Q: What does ML-r²SCAN+U give for Ni4Nb2O9 [P-3c1] (at 300 K)?
A: The lattice thermal conductivity is 7.5 W/m·K.

Task: estimate the ML-r2SCAN meta-GGA result for double perovskite Ca₂GaTaO₆ (300 K).
Answer: lattice thermal conductivity 5.8 W/m·K

Task: estimate the ML-r²SCAN+rVV10 result for Na6In3TeF6 [P1] (at 300 K).
Answer: lattice thermal conductivity 1.04 W/m·K

Q: What does ML-r2SCAN meta-GGA give for Ca₆Sc₆MnPtSe₈S₈ [Pmm2] (300 K)?
A: The lattice thermal conductivity is 2.39 W/m·K.

Task: estimate the ML-r2SCAN meta-GGA result for As₃O₄Cl [P2/c] (300 K).
Answer: lattice thermal conductivity 1.26 W/m·K

Task: estimate the ML-r2SCAN meta-GGA result for NaSbO3 [Fd-3m] (at 300 K).
Answer: lattice thermal conductivity 5.1 W/m·K

Q: What does ML-r2SCAN meta-GGA give for ScGeF₇ [P-3m1] (300 K)?
A: The lattice thermal conductivity is 4.1 W/m·K.

Q: What does ML-r2SCAN meta-GGA give for RbMgH₃ [Pm-3m] (300 K)?
A: The lattice thermal conductivity is 10.3 W/m·K.

Task: estimate the ML-r2SCAN meta-GGA result for ordered CdGeAs₁.₅P₀.₅ [C2] (300 K).
Answer: lattice thermal conductivity 7.2 W/m·K

Q: What does ML-r2SCAN meta-GGA give for NaAsS2 [P21/c] (at 300 K)?
A: The lattice thermal conductivity is 1.58 W/m·K.

Task: estimate the ML-r2SCAN meta-GGA result for K5ReN4 [Pmmn] (at 300 K).
Answer: lattice thermal conductivity 1.33 W/m·K

Task: estimate the ML-r²SCAN+U+rVV10 result for NaZnBr₃ [P6₃/mmc] (300 K).
Answer: lattice thermal conductivity 0.81 W/m·K

Q: What does ML-r²SCAN+rVV10 give for Ge5P12Se5 [Pm] (at 300 K)?
A: The lattice thermal conductivity is 3.61 W/m·K.

Q: What does ML-r2SCAN meta-GGA give for Cu₂Mg₁₃O₁₆ [C2/m] (300 K)?
A: The lattice thermal conductivity is 15.1 W/m·K.

Q: What does ML-r²SCAN+rVV10 give for Pb₂BiAuSe₂S₃ [Pmmn] (300 K)?
A: The lattice thermal conductivity is 0.98 W/m·K.

Task: estimate the ML-r2SCAN meta-GGA result for HAuGa₂O₄ [P-1] (300 K).
Answer: lattice thermal conductivity 11.4 W/m·K

Task: estimate the ML-r2SCAN meta-GGA result for BaLaBS₄ [P2₁/m] (300 K).
Answer: lattice thermal conductivity 1.02 W/m·K

Task: estimate the ML-r²SCAN+rVV10 result for MgCl2 [Pnnm] (at 300 K).
Answer: lattice thermal conductivity 4.9 W/m·K

Task: estimate the ML-r2SCAN meta-GGA result for RaTb₂ZnO₅ [Pnma] (300 K).
Answer: lattice thermal conductivity 3.37 W/m·K

Q: What does ML-r²SCAN+rVV10 give for Mg₂BeZn₂Se₅ [Imm2] (300 K)?
A: The lattice thermal conductivity is 12.9 W/m·K.

Task: estimate the ML-r2SCAN meta-GGA result for Al₄HfO₈ [Pbcm] (300 K).
Answer: lattice thermal conductivity 9.8 W/m·K

Task: estimate the ML-r2SCAN meta-GGA result for SrCoF₆ [P-1] (300 K).
Answer: lattice thermal conductivity 1.85 W/m·K

Q: What does ML-r2SCAN meta-GGA give for Na₈SnAs₄ [Fd-3m] (300 K)?
A: The lattice thermal conductivity is 1.10 W/m·K.

Task: estimate the ML-r²SCAN+rVV10 result for Ba₆CaMgS₈ [P-42m] (300 K).
Answer: lattice thermal conductivity 2.63 W/m·K